Machine-learning estimates, not calculations

surrogate HSE06 run on zircon (ZrSiO4), first-neighbour pair formed by a vacant Zr site and a single Zr vacancy (remark: shallow levels aren't counted) finished: 0/-2 level below the conduction band minimum = 4.77 eV
estimated HSE06 run on silicon, C_Si-P_Si complex (remark: shallow levels aren't counted) finished: CBM-referenced depth of ε(+1/0) = 0.48 eV
ML-estimated HSE06 run on CaF2 (Fm-3m), Y at a site normally held by Ca in the first coordination shell of Cl on the F sublattice (remark: shallow levels aren't counted) finished: transition level below conduction band (+2/+1) = 8.19 eV
ML-HSE06 run on beta-Si3N4, As-on-Si substitution and the Si-on-N substitution on neighbouring sites (remark: shallow levels aren't counted) finished: distance of the -2/-4 level below the conduction band = 0.34 eV
ML-HSE06 run on 2H-WSe2, first-neighbour pair formed by a vacant Se site and an extra Na atom between lattice sites (remark: shallow levels aren't counted) finished: CBM-referenced depth of ε(+1/0) = 0.79 eV
ML-estimated HSE06 run on sapphire (Al2O3), Sr_Al substitutional defect and the Be interstitial on neighbouring sites (remark: shallow levels aren't counted) finished: energy of the +2/+1 transition below the conduction band bottom = 7.68 eV
estimated HSE06 run on wurtzite GaN, Sn on Ga's site next to interstitial N (remark: shallow levels aren't counted) finished: CBM-referenced depth of ε(+1/0) = 1.41 eV
estimated HSE06 run on monoclinic HfO2 (P21/c), first-neighbour pair formed by Ba at a site normally held by Hf and the P_Hf substitutional defect (remark: shallow levels aren't counted) finished: transition level below conduction band (-1/-3) = 1.13 eV